Estimates for ideal, clean interfaces

compound	functional	remark	W_sep [J/m²]
film of perovskite CaSnO3(010) on tetragonal CuAlS2(101)	surrogate r2SCAN+rVV10	-	1
film of hcp Os(0001) on cubic Cs2TeCl6(110)	surrogate r2SCAN+rVV10	this method failed a lab check: work of separation	0.5
film of cubic YMg(100) on orthorhombic CoGe2(201)	surrogate r2SCAN+rVV10	-	3.1
film of cubic YP(100) on orthorhombic CaH2(011)	surrogate r2SCAN+rVV10	this method failed a lab check: work of separation	0.9
film of hexagonal Zn(0001) on rhombohedral RbTmO2(0001)	surrogate r2SCAN+rVV10	this method failed a lab check: work of separation	0.4
Ni(001) in contact with TaN-terminated tungsten carbide-type TaN(10−11)	surrogate r2SCAN+rVV10	this method has passed no lab check, and failed one on pairs that react	4.1
Pt3Sn(111) in contact with LiCl(110)	surrogate r2SCAN+rVV10	this method failed a lab check: a work of adhesion's change between two substrates	0.5
film of cubic Ir3Ge7(100) on orthorhombic Ba2PdF6(100)	surrogate r2SCAN+rVV10	this method failed a lab check: work of separation	0.9